ML-HSE06 predicts that SN₂OF₂ (P6₃/m) has an estimated E_gap of 6.5 eV.

ML-r2SCAN predicts that K2Mg2(CO3)3 (P-1) has an elastic shear modulus of 32 GPa.

an ML model of a dielectric-dependent hybrid with spin–orbit coupling gives the K₀.₅Na₀.₅TaO₃–PbSnO₃ heterointerface, pseudomorphic on NaNbO₃(001) (remark: this method failed a lab check) a CBO (PbSnO₃ relative to K₀.₅Na₀.₅TaO₃) of 0.0 eV.

ML-r2SCAN+rVV10 with HSE06 band edges gives P4₂/nmc HfO₂(001) with a P3̄m1 MgBr₂(0001) overlayer a VBO (MgBr₂ relative to HfO₂) of 1.0 eV.

ML-r2SCAN+U predicts that Ag₂Ni₄Mn₃Fe(PO₄)₆ (C2) has a ΔE_f of -2.1 eV atom⁻¹.

ML-r2SCAN+U gives Cu₂NiO₄ (P2/m) a K_0 of 86 GPa.

ML-r2SCAN predicts that Rh3Al on amorphous SiO2 (remark: a learned potential made the glass) has an unrelaxed interfacial separation energy per unit area of 0.7 J/m2.

ML-r2SCAN predicts that Ni₂CdSi₄ (R3̄m) has a ħω_p of 5.9 eV.

ML-HSE06 gives Nb replacing Cu in Cu₂CdSiTe₂Se₂ (Fmm2) (remark: further charges may be stable) a (+1/0) charge transition level above the VBM of 0.8 eV.

ML-r2SCAN predicts that Rb2BaNb2O7 (I4/mmm) has a high-frequency dielectric constant of 4.3.

ML-r2SCAN+rVV10 gives a-B₃₀.₆Ca₆.₆Al₄.₁O₅₈.₇ (remark: a learned potential made the glass) a formation energy E_f of -2.8 eV atom⁻¹.

ML-r2SCAN predicts that Ca3Ta8N12 (C2/m) has a K_0 of 249 GPa.